formula & space group & system & functional & remark & transition level above valence band (0/-1) [eV] \\
\hline
BaAl4SiS9 & Pmn21 & Al on Ba's site & ML-DD-RSH-CAM & further charges may be stable & 3.02 \\
Mg3Sb6S4O8 & Fd-3m & Sb vacancy & ML-r2SCAN with HSE06 band edges & further charges may be stable & 0.52 \\
GaSe (gallium(II) selenide) & #194 & phosphorus dopant on a selenium site & ML-HSE06 hybrid DFT & further charges may be stable & 0.14 \\
Ga2SiO5 & #150 & carbon dopant on an oxygen site & ML-HSE06 hybrid DFT & further charges may be stable & 3.47 \\
AgCuFe2O4 & #187 & hydrogen in an interstitial position & ML-HSE06 hybrid DFT & further charges may be stable & 1.67 \\
Ba5Sb4 & #64 & iron dopant on an antimony site & ML-HSE06 hybrid DFT & further charges may be stable & 0.39 \\
Zn3O(SO4)2 (zinc oxysulphate) & #11 & nitrogen dopant on an oxygen site & ML-r2SCAN with HSE06 band edges & further charges may be stable & 1.92 \\
BN (boron nitride) & #216 & antimony dopant on a nitrogen site & ML-PBE0 & further charges may be stable & 4.73 \\